According to ML-HSE, Fe$_6$V$_4$O$_{19}$ (P-31m) has a predicted band gap E$_g$ of 3.23 eV.
At the ML-HSE level, Rb$_2$LiHoF$_6$ (P2$_1$/c) (remark: 4f levels left out) shows a predicted band gap E$_g$ of 9.43 eV.
According to ML-HSE, Y2TiN2 (P1) has a predicted band gap E$_g$ of 0.00 eV.
At the ML-HSE level, LiBaLaF$_6$ (P3) shows a predicted band gap E$_g$ of 9.54 eV.
According to ML-HSE, BaTb$_2$PdS$_5$ (Pnma) (remark: 4f levels left out) has a predicted band gap E$_g$ of 1.64 eV.
According to ML-HSE, TbAs$_3$S$_6$ (P2$_1$/m) (remark: 4f levels left out) has a predicted band gap E$_g$ of 1.28 eV.
According to ML-HSE, Ba$_3$Ag$_6$(PO$_4$)$_8$ (P1) has a predicted band gap E$_g$ of 1.26 eV.
At the ML-HSE level, MgZnGe2P4 (I-4) shows a predicted band gap E$_g$ of 1.95 eV.
At the ML-HSE level, Os2Pd3Ru2 (Cmmm) shows a predicted band gap E$_g$ of 0.00 eV.
At the ML-HSE level, S$_5$H$_4$MgN$_2$O$_5$ (P2$_1$/c) shows a predicted band gap E$_g$ of 4.68 eV.
At the ML-HSE level, Ba2NiAs2 (Cmc21) shows a predicted band gap E$_g$ of 0.32 eV.
According to ML-HSE, ErRuZn (P6$_3$mc) (remark: 4f levels left out) has a predicted band gap E$_g$ of 0.00 eV.